# Learned estimates of DFT results for possibly hypothetical materials (not first-principles results)

Calculations on Nb4Pd [Fmmm, #69] with ML-r2SCAN meta-GGA yield a shear modulus of 47.9 GPa. With ML-r2SCAN meta-GGA, we obtain for Ba3CuIrO6 [C2/c, #15] (absolute temperature 300 K) an isotope-pure lattice thermal conductivity (LTC) of 3.9 W m-1 K-1.